This document contains no calculations or measurements, only machine-learned estimates of what each named method would give. Some random noise has been added.

Density functional theory with estimated HSE06 puts the neutral-pair binding energy for a single Ta interstitial as a nearest neighbour of Be at a site normally held by Ge in GeO2 (P42/mnm) at about 7.67 eV.
Applied to a complex of a single O interstitial and a single N interstitial at nearest-neighbour separation in GaAs, estimated HSE06 gives the pair dissociation energy (energy needed to split the neutral pair into isolated neutral defects) as 1.5 eV.
The pair dissociation energy (energy needed to split the neutral pair into isolated neutral defects) for one Be atom in place of a host Al atom next to a vacant Al site in α-Al2O3, according to estimated HSE06, is -0.64 eV.
The estimated HSE06 data give the pair dissociation energy (energy needed to split the neutral pair into isolated neutral defects) for substitutional Te on the O site immediately neighbouring one Cr atom in an interstitial position in fluorite CeO2 as about 0.1 eV.
Question: For a complex of substitutional Cd on the Mg site and the Ni interstitial at nearest-neighbour separation in rock-salt MgO, what is the pair dissociation energy (energy needed to split the neutral pair into isolated neutral defects) in estimated HSE06? Answer: 1.56 eV.
Method: estimated HSE06; property: neutral complex binding energy; structure: bulk 2H-MoS2 containing a single Ni atom replacing Mo and a single Pd interstitial as nearest neighbours; value: 1.46 eV.
Q: What is the estimated HSE06 pair binding energy for θ-Al2O3 containing one Cl atom in place of a host O atom and one N atom in an interstitial position as nearest neighbours (remark: all defects neutral)? A: about 2.5 eV.
Using estimated HSE06, we find that the pairing energy (isolated neutral defects minus neutral pair, positive if bound) for H occupying one Te site as a nearest neighbour of the N_i defect in ZnTe (F-43m) is 3.2 eV.
The pair binding energy that estimated HSE06 assigns to a single Na interstitial in the first coordination shell of substitutional O on the S site in zinc-blende ZnS (remark: all defects neutral) is 0.9 eV.
Turning to a single As atom replacing N immediately neighbouring interstitial Nb in wurtzite GaN (remark: all defects neutral), the estimated HSE06 binding energy amounts to about 0.5 eV.
Property: neutral-pair binding energy (positive when the pair is more stable than its separate neutral parts); system: a complex of Au at an interstitial site and an extra F atom between lattice sites at nearest-neighbour separation in tetragonal SrTiO3; estimated HSE06 value: 1.3 eV.
In the estimated HSE06 description of a single B interstitial next to B on the Si sublattice in zircon, ZrSiO4, the pairing energy (isolated neutral defects minus neutral pair, positive if bound) is 6.7 eV.
System: Au at an interstitial site directly beside an interstitial O atom in polar orthorhombic HfO2; functional: estimated HSE06; neutral-state binding energy: about 0.6 eV.
The estimated HSE06 functional places the binding energy (separated minus paired, all defects neutral) for the first-neighbour pair formed by the In_W substitutional defect and an interstitial Al atom in bulk 2H-WSe2 at about 1.5 eV.
The estimated HSE06 number for the neutral complex binding energy of substitutional Br on the O site with the Na_i defect as its nearest neighbour in bixbyite In2O3 is -0.8 eV.
Question: For an adsorbed Mo atom next to the V_Mo defect in monolayer MoSe2, what is the association energy (energy released on pairing, with all species neutral) in estimated HSE06? Answer: about 6.38 eV.
